Calculated results with some random noise added

Formula  Space group  Case  Functional  Remark  Result
SnO2  P4_2/mnm, tetragonal  vacancy-assisted diffusion of substitutional F on O sites, rutile, triply positive  approximate r2SCAN meta-GGA  The guest and the vacancy have formal charges of one sign, so they may repel, and be kept together only by the definition  energy barrier for three-dimensional migration 1.4 eV
LaAlO3  R-3c  Fe migration by the interstitial mechanism, rhombohedral, charge 0  approximate r2SCAN meta-GGA  At the highest saddle the closed shell isn't the lowest electronic state; If the spin changes on the way, to 2 unpaired electrons, the barrier in r2SCAN could be as low as 1.96 eV; If the spin changes on the way, to 2 unpaired electrons, the barrier in HSE06 could be as low as 1.80 eV  energy barrier for three-dimensional migration 2.73 eV
BeO  P6_3mc, hexagonal  B diffusing interstitially, wurtzite, triply positive  approximate HSE06 hybrid DFT  r2SCAN's barrier changed by +0.32 eV from the smaller supercell to the larger, so it may not be converged in the cell's size  energy barrier for three-dimensional migration 1.51 eV
Al2O3  R-3c  N migration by the vacancy mechanism, corundum, on O's site, paired with a vacancy of O, charge -1  approximate HSE06 hybrid DFT  At the highest saddle the closed shell isn't the lowest electronic state  energy barrier for three-dimensional migration 5.03 eV
InGaZnO4  P2/m  K migration by the interstitial mechanism, ordered crystalline, charge +1  approximate HSE06 hybrid DFT  r2SCAN's barrier changed by -0.36 eV from the smaller supercell to the larger, so it may not be converged in the cell's size; In r2SCAN a form with the displaced host atom further from the guest, or the host further rearranged, lies up to 0.2 eV below the lowest compact form  migration energy (E_m) parallel to [0 1 0] 0.76 eV
Si  -  vacancy-assisted diffusion of substitutional N on Si sites, singly negative, unpaired electrons: 2  approximate r2SCAN meta-GGA  -  energy barrier for three-dimensional migration 2.53 eV
CdTe  -  B diffusing interstitially, singly positive  approximate r2SCAN meta-GGA  -  energy barrier for three-dimensional migration 0.87 eV
SrTiO3  I4/mcm, tetragonal  Br diffusing interstitially, tetragonal, singly positive  approximate HSE06 hybrid DFT  The lowest form's or the saddle's largest moves, in the smaller cell and then in HSE06, add up to over 0.8 Å, so HSE06's value is less sure  energy barrier for three-dimensional migration 1.47 eV
YF3  Pnma, orthorhombic  C diffusing interstitially, orthorhombic, net charge +4  approximate r2SCAN meta-GGA  -  migration energy (E_m) parallel to [0 1 0] 2.01 eV
W  Im-3m  Sn migration by the vacancy mechanism, bcc, on W's site, paired with a vacancy of W  approximate r2SCAN meta-GGA  -  energy barrier for three-dimensional migration 2.3 eV
ZnTe  F-43m  Cl migration by the interstitial mechanism, zinc-blende, charge -1  approximate r2SCAN meta-GGA  -  energy barrier for three-dimensional migration 0.92 eV
ZrSiO4  I41/amd  N migration by the vacancy mechanism, zircon-type, on O's site, paired with a vacancy of O, charge +1  approximate r2SCAN meta-GGA  In r2SCAN a form with the empty site further from the guest, or the host further rearranged, lies up to 0.5 eV below the lowest compact form; The r2SCAN search in 96 sites also met a path whose top is at only about 1.8 eV  migration energy (E_m) parallel to [1 0 0] 2.08 eV
Ge  -  vacancy-assisted diffusion of substitutional Te on Ge sites, doubly negative  approximate r2SCAN meta-GGA  -  energy barrier for three-dimensional migration 1.6 eV
ZrO2  P21/c  Ru migration by the interstitial mechanism, monoclinic, charge +1, unpaired electrons: 1  approximate r2SCAN meta-GGA  -  migration barrier within the (1 0 0) plane 2.69 eV
GeO2  P4_2/mnm, tetragonal  vacancy-assisted diffusion of substitutional Zr on Ge sites, rutile, net charge -4  approximate r2SCAN meta-GGA  -  migration energy (E_m) parallel to [1 1 0] 3.37 eV
GaAs  -  Sn diffusing interstitially, net charge 0  approximate r2SCAN meta-GGA  The lowest form's or the saddle's largest moves, in the smaller cell and then in HSE06, add up to over 0.8 Å, so HSE06's value is less sure  energy barrier for three-dimensional migration 0.44 eV